Wherever a method is named below, the value is a machine-learned estimate of what it would give, not a calculation or measurement. Some random noise has been added.

Surrogate r²SCAN+rVV10 puts the relaxed adhesion energy (work per area to split the interface, minimized over which surface keeps the impurity) for a film of Ag(001) on tetragonal zirconia-structured ZrO2(001) with a sheet density of 7.7e14 F atoms per cm² at the interface (remark: this method failed a lab check: a work of adhesion's change between two substrates) at 1.5 J/m².
The surrogate r²SCAN result for the relaxed separation energy per unit area of the Ru(0001)/β-silicon nitride-structured Si3N4(10-10) interface after the addition of Mg at 0.29 monolayer coverage (remark: not checked against measurements) is about 2.8 J/m².
Note that the surrogate r²SCAN impurity-modified work of separation for the TiAl(101)/Ti2N(101) boundary decorated with 6.2e14 C atoms per square centimetre (remark: not checked against measurements) is about 3.28 J/m².
In surrogate r²SCAN+rVV10, the relaxed interfacial work of separation associated with an interface holding a sheet density of 6.4e14 F atoms per cm² between In(101) and ZrSi2(001) (remark: this method has passed no lab check, and failed one on pairs that react) is about 0.6 J/m².
The relaxed adhesion energy (work per area to split the interface, minimized over which surface keeps the impurity) for Sc(0001) in contact with VB(101) across an interface containing a sheet density of 3.0e14 B atoms per cm² (remark: not checked against measurements), according to surrogate r²SCAN, is 3.92 J/m².
Applied to Ag(001) deposited over a sheet density of 1.1e15 N atoms per cm² on WO2(111) (remark: not checked against measurements), surrogate r²SCAN gives the relaxed separation work as 0.9 J/m².
